TiSn₇O₁₆ (Immm), gold dopant on a tin site (Au_Sn) by an ML model of the study of a defect (r²SCAN, against HSE06's band edges) (remark: further charges may be stable) → energy of formation of the defect with the Fermi energy at the gap centre, in the growth limit that favours it 3.16 eV
Sr4Bi2Se (Pbam) by ML-DFT (r2SCAN) → m_h* 0.62 m₀